Throughout this document, values are a machine-learned model's estimates of what the named functional would produce, not calculations or measurements. Some random noise has been added.

For the vacancy-centred Ge2V cluster in silicon (remark: all defects neutral), we find the ML-estimated HSE06 total binding energy to be about 0.66 eV.
For the nearest-neighbour configuration of an interstitial vanadium atom and an extra Zn atom between lattice sites in germanium, ML-estimated HSE06 gives the pairing energy (isolated neutral defects minus neutral pair, positive if bound) as 1.1 eV.
For reference, the ML-estimated HSE06 total neutral-cluster binding energy for the dopant-decorated vacancy SbIn2V in germanium is 3.6 eV.
Note that the ML-estimated HSE06 incremental interstitial binding energy for one Nb atom in an interstitial position attached to the N3V cluster in germanium (remark: all defects neutral) is 4.1 eV.
In the case of the nearest-neighbour pair of the W_i defect and the Hf interstitial in germanium, the neutral-pair binding energy (positive when the pair is more stable than its separate neutral parts) from ML-estimated HSE06 is about 1.3 eV.
In the ML-estimated HSE06 description of an interstitial Ni atom held at a vacant site bordered by three Mg in substitutional positions in germanium, the neutral-interstitial binding energy is about 1.5 eV.
In the ML-estimated HSE06 description of a monovacancy with three Ga and one Sb substituted in its first shell in germanium (remark: all defects neutral), the total binding energy is 3.2 eV.
With exchange and correlation described by ML-estimated HSE06, the pair binding strength (energy by which the neutral pair lies below its separate neutral constituents) for the Sc_i defect and one Ca atom in place of a host Si atom on neighbouring sites in silicon is 2.5 eV.
Within the ML-estimated HSE06 approximation, the pair stabilization energy (energy saved by combining two neutral defects into a neutral complex) for interstitial Zn with one Li atom in place of a host Si atom as its nearest neighbour in SiGe takes the value about 4.0 eV.
Turning to an extra Nb atom between lattice sites bound to a vacancy whose nearest neighbours include four S in Ge (Fd-3m) (remark: all defects neutral), the ML-estimated HSE06 incremental interstitial binding energy amounts to 2.21 eV.
When the vacancy-dopant cluster Se4V in Ge after capturing the Fe interstitial is treated with ML-estimated HSE06, the interstitial trapping energy (energy before capture minus energy after, neutral charge states throughout) is about 1.4 eV.
For a pair of adjacent defects in SiGe comprising Zn occupying one Ge site and Ag at an interstitial site, the ML-estimated HSE06 binding energy (drop in energy from two distant neutral defects to one neutral pair) is 1.3 eV.
